Neural-network predictions for possibly hypothetical materials (not first-principles results)

compound & space group & system & method & result \\
\hline
ThFe3Co2 & P6/mmm, no. 191 & - & ML-r²SCAN & worst-axis resistivity scaling figure of merit ρ_0 × λ 15.8 ×10⁻¹⁶ Ω m² \\
ZnRh3N6 & Cmmm, no. 65 & - & ML-r²SCAN & solar absorptance of an opaque sample 50.2 % \\
RbCrVI6 & P312 & - & ML-r2SCAN+U+rVV10 & vibrational free energy at 50 K 16.7 meV per atom \\
CuSF6 & P-1, no. 2 & (011) surface plane & ML-r2SCAN+U & predicted E_g(surface) 0.82 eV \\
MgAl2Te2S2 & R-3m, no. 166 & - & ML-r2SCAN+rVV10 shifted to the HSE06 gap & zero-frequency electronic birefringence Δn(0) 0.077 \\
Mg2Si2As3P & C2, no. 5 & (20-1) surface plane & ML-r²SCAN & predicted E_g(surface) 0.84 eV \\
TiNi2MoO6 & R3, no. 146 & - & ML-r2SCAN+U and HSE06 & largest longitudinal piezoelectric charge coefficient 10.4 pC/N \\
C28H20Cl6N4 & P-1, no. 2 & - & ML-r2SCAN+rVV10 shifted to the HSE06 gap & Δn at 589 nm 1.08 \\
Ti7CaTa16O48 & Cm & - & ML-B3LYP, of the electrons alone, at long wavelengths & refractive index 2.47 \\
Ca2Mn12Si7 & P2, no. 3 & - & ML-r²SCAN & cohesive energy per atom 3.91 eV atom⁻¹ \\
SiPtAl6 & Pmm2 & - & ML-r²SCAN & imaginary part of the interband dielectric function at 1 eV 43.1 \\
Ra2HfTe4 & P21/m, no. 11 & - & ML-r2SCAN+rVV10 & DOS effective mass m_d* of the conduction band 1.07 m_e \\
ZrTa3Mn8 & Cm, no. 8 & - & ML-r²SCAN & C33 247 GPa \\
Ti9Fe3Ni12Sb16 & R-3, no. 148 & - & ML-r²SCAN & reflectance in the transparent region below the gap 0.450 \\
YPd6La4 & P-6m2, no. 187 & - & ML-r²SCAN & root mean square (RMS) electron velocity on the Fermi surface 3.26 ×10⁵ m/s \\
YFeSc2O6 & Pna21, no. 33 & - & ML-r2SCAN+U & net magnetization 0.000 T \\